Predictions of a model fitted to DFT for possibly hypothetical materials.

According to ML-DFT-r2SCAN, a MgGa2/ZnTe(110) Schottky junction has an interface energy of 0.26 J/m².

According to ML-DFT-r2SCAN, Ni2In3 on ZnTe(001) has an interface energy of 0.78 J/m².

At the ML-DFT-r2SCAN level, a LaIr5/3C-SiC(110) Schottky junction shows an interface energy of 0.92 J/m².

According to ML-DFT-r2SCAN, Ca5Sb3 on GaN(0001) has an interface energy of 1.19 J/m².

At the ML-DFT-r2SCAN level, a CaSn3/BAs(001) Schottky junction shows an interface energy of -0.04 J/m².

According to ML-DFT-r2SCAN, a ZrNi3/BP(110) Schottky junction has an interface energy of 1.33 J/m².

According to ML-DFT-r2SCAN, a TaSn2/GaSb(001) Schottky junction has an interface energy of 0.84 J/m².

According to ML-DFT-r2SCAN, a ZrGe/3C-SiC(001) Schottky junction has an interface energy of 2.05 J/m².

According to ML-DFT-r2SCAN, a Hf/4H-SiC(000-1) Schottky junction has an interface energy of -0.47 J/m².

At the ML-DFT-r2SCAN level, a La2Ni3/AlN(10-10) Schottky junction shows an interface energy of 1.29 J/m².

According to ML-DFT-r2SCAN, HfB2 on CdZnTe2(001) has an interface energy of 1.87 J/m².

According to ML-DFT-r2SCAN, a RhTe/InAlP2(001) Schottky junction has an interface energy of 0.41 J/m².

According to ML-DFT-r2SCAN, a Hf2Pd/ZnO(0001) Schottky junction has an interface energy of -4.70 J/m².

At the ML-DFT-r2SCAN level, a Ti3Cu4/GaP(110) Schottky junction shows an interface energy of -0.43 J/m².

According to ML-DFT-r2SCAN, a Ni3Si/BeTe(001) Schottky junction has an interface energy of 1.52 J/m².

According to ML-DFT-r2SCAN, a TaV2/Si(111) Schottky junction has an interface energy of -0.09 J/m².

According to ML-DFT-r2SCAN, a Mg2Y/AlGaAs2(001) Schottky junction has an interface energy of -1.05 J/m².

At the ML-DFT-r2SCAN level, a TiGe2/CdZnTe2(110) Schottky junction shows an interface energy of 1.01 J/m².

At the ML-DFT-r2SCAN level, a LaC2/InGaAs2(001) Schottky junction shows an interface energy of -0.55 J/m².

According to ML-DFT-r2SCAN, a VPt2/Ga2AsSb(001) Schottky junction has an interface energy of 0.60 J/m².

According to ML-DFT-r2SCAN, an IrSi/AlGaSb2(001) Schottky junction has an interface energy of 0.90 J/m².

At the ML-DFT-r2SCAN level, NbS on Si(111) shows an interface energy of 0.41 J/m².

According to ML-DFT-r2SCAN, a TiCu2Al/Cd2SeTe(001) Schottky junction has an interface energy of 0.63 J/m².

According to ML-DFT-r2SCAN, ZrGa2 on AlN(000-1) has an interface energy of 2.12 J/m².

According to ML-DFT-r2SCAN, a Cd/InP(110) Schottky junction has an interface energy of 0.52 J/m².

At the ML-DFT-r2SCAN level, a ZrNi3/AlSb(001) Schottky junction shows an interface energy of 0.74 J/m².

According to ML-DFT-r2SCAN, a ZrSi/ZnS(001) Schottky junction has an interface energy of -0.04 J/m².

At the ML-DFT-r2SCAN level, a HfC/CdTe(001) Schottky junction shows an interface energy of 1.01 J/m².

According to ML-DFT-r2SCAN, a SnP3/Si(110) Schottky junction, with segregated Mg has an interface energy of 0.41 J/m².

At the ML-DFT-r2SCAN level, a Cr3Si/Ge(110) Schottky junction shows an interface energy of 1.94 J/m².

At the ML-DFT-r2SCAN level, PtAl2 on AlGaSb2(001) shows an interface energy of 0.81 J/m².

According to ML-DFT-r2SCAN, a BePd/CdSe(0001) Schottky junction has an interface energy of 0.69 J/m².